Machine-learning estimates, not calculations

[ML-estimated r2SCAN+rVV10] hexagonal Pt2B(0001) grown on orthorhombic NiSi(111): W_sep = 3.56 J m⁻²
[ML-estimated r2SCAN+rVV10] trigonal PtSe2(0001) grown on hexagonal CaAgAs(0001) (remark: this method failed a lab check: work of separation): W_sep = 0.7 J m⁻²
[ML-estimated r2SCAN+rVV10] cubic LiZn(110) grown on hexagonal Ti3Se4(10-10): W_sep = 1.21 J m⁻²
[ML-estimated r2SCAN+rVV10] rhombohedral CdCl2(0001) grown on M-NdNbO4(22-1): W_sep = 0.56 J m⁻²
[ML-estimated r2SCAN+rVV10] fcc Cu(111) grown on P-Ti3AlC(110): W_sep = 3.92 J m⁻²
[ML-estimated r2SCAN+rVV10] trigonal Sc2C(01-11) grown on cubic TiIr3(100): W_sep = 4.23 J m⁻²
[ML-estimated r2SCAN+rVV10] L12 TmIn3(100) grown on tetragonal NbAs(101): W_sep = 2.33 J m⁻²
[ML-estimated r2SCAN+rVV10] hexagonal Ho(10-10) grown on orthorhombic Si2N2O(100) (remark: this method failed a lab check: work of separation): W_sep = 3.78 J m⁻²
[ML-estimated r2SCAN+rVV10] Zn(0001) on Ga-ended Ti2GaC(0001) (211 MAX structure) (remark: this method has passed no lab check, and failed one on pairs that react): W_sep = 1.72 J m⁻²
[ML-estimated r2SCAN+rVV10] trigonal Ti6O(0001) grown on half-Heusler HoNiSb(110) (remark: this method failed a lab check: work of separation): W_sep = 3 J m⁻²
[ML-estimated r2SCAN+rVV10] Fm-3m NbC(100) on Cmcm NiB(010): W_sep = 2.32 J m⁻²
[ML-estimated r2SCAN+rVV10] Y(0001) on NiSi(210) (MnP structure) (remark: this method has passed no lab check, and failed one on pairs that react): W_sep = 3.32 J m⁻²